Estimates for ideal, clean interfaces

We ran estimated r2SCAN+rVV10 on I4/mmm TiAl3(112) on Pna21 CdP2(100) (remark: this method failed a lab check: work of separation) and found that its work per unit area to separate the interface into two free surfaces is 1.6 J/m². When Na3OCl(100) grown on Cu2CdGeTe4(001) is calculated with estimated r2SCAN+rVV10, the work per unit area to separate the interface into two free surfaces is 0.9 J/m². We ran estimated r2SCAN+rVV10 on Al(110) grown on InGaN2(010) [wurtzite (10-10)] (remark: this method failed a lab check: work of separation) and found that its work per unit area to separate the interface into two free surfaces is 2.4 J/m². When Pm-3m NdHg(110) on P213 RhSi(110) is calculated with estimated r2SCAN+rVV10, the work per unit area to separate the interface into two free surfaces is 2.5 J/m². We ran estimated r2SCAN+rVV10 on CuS2(110) grown on ScPt(110) and found that its work per unit area to separate the interface into two free surfaces is 3.1 J/m². When Pnma YScO3(001) on Pnma LaCrO3(001) is calculated with estimated r2SCAN+rVV10, the work per unit area to separate the interface into two free surfaces is 3.2 J/m². When PbCl2(001) grown on Bi2O2Te(101) is calculated with estimated r2SCAN+rVV10, the work per unit area to separate the interface into two free surfaces is 0.3 J/m². When TiW(100) [bcc (100)] grown on Ta2Te3(20-1) is calculated with estimated r2SCAN+rVV10, the work per unit area to separate the interface into two free surfaces is 1.7 J/m².